All values below are estimates from a machine-learned model of what the named method would give, not calculations or measurements. Some random noise has been added.

We report the ML-estimated r2SCAN best-site segregation energy (interface minus semiconductor interior) for an extra F atom between lattice sites at the ScGa2/Si(001) interface (remark: an idealized interface) as -2.91 eV.
The ML-estimated r2SCAN number for the interface segregation energy of the Pt (fcc)/Ge(111) heterointerface hosting a single C interstitial (remark: an idealized interface) is -1.6 eV.
If you need the best-site segregation energy (interface minus semiconductor interior) for an interface between amorphous Sn0.6Zn0.4O1.6 and Si(001) containing one Nb atom in an interstitial position (remark: an idealized interface; a learned potential made the glass), ML-estimated r2SCAN gives about -1.12 eV.
The value we adopt for the ML-estimated r2SCAN interface segregation energy of PtGe on Si(001) with a single In atom replacing Si at the interface (remark: an idealized interface) is -1.6 eV.
ML-estimated r2SCAN predicts the interfacial dopant segregation energy for one Bi atom in place of a host Si atom at the interface between TiAl2 and Si(001) (remark: an idealized interface) to be 0.1 eV.
Result for Ga occupying one Si site at the boundary between Si(001) and a film of NbB (remark: an idealized interface), ML-estimated r2SCAN level, dopant segregation energy (best interface site relative to the semiconductor interior, negative if the interface is preferred): -1.3 eV.
For the interface segregation energy (referenced to the dopant inside the semiconductor, negative if the best interface site attracts it) of a single Sc interstitial at the interface of Si(111) with an overlayer of WGe2 (remark: an idealized interface), ML-estimated r2SCAN yields -2.4 eV.
The energy of segregation (dopant at the optimal interface site minus dopant in the semiconductor) for Sb at a site normally held by Ge at the amorphous Al2Si2O7/Ge(001) interface (remark: an idealized interface; a learned potential made the glass), according to ML-estimated r2SCAN, is about -1.4 eV.
As for a substitutional Ga atom at the interface that SiGe(110) forms with PtSn4 (remark: an idealized interface), the interfacial segregation energy (energy at the preferred interface site, taking the semiconductor interior as zero) with ML-estimated r2SCAN comes out at -0.5 eV.
The ML-estimated r2SCAN interfacial dopant segregation energy for one Te atom in place of a host Si atom at the junction of Er5Si3 and SiGe(001) (remark: an idealized interface) is -2.5 eV.
Our ML-estimated r2SCAN estimate of the best-site segregation energy for an interstitial O atom in the interfacial region of La/Si(110) (remark: an idealized interface) is -2.0 eV.
Result for an extra O atom between lattice sites at the plane of contact between amorphous Hf0.6Mg0.4O1.6 and Si(001) (remark: an idealized interface; a learned potential made the glass), ML-estimated r2SCAN level, segregation energy (negative when the best interface site is more stable than a site inside the semiconductor): -1.2 eV.
At the ML-estimated r2SCAN level, the best-site segregation energy for one Au atom in an interstitial position at the plane of contact between NiSi (MnP type) and SiGe(110) (remark: an idealized interface) is -2.1 eV.
With exchange and correlation described by ML-estimated r2SCAN, the segregation energy for interstitial Mo at an interface site in the V3Ge/SiGe(110) stack (remark: an idealized interface) is -1.88 eV.
We consider an interface between La5Si3 and Ge(001) containing an interstitial Nb atom (remark: an idealized interface), for which the ML-estimated r2SCAN best-site segregation energy (interface minus semiconductor interior) is about -2.6 eV.
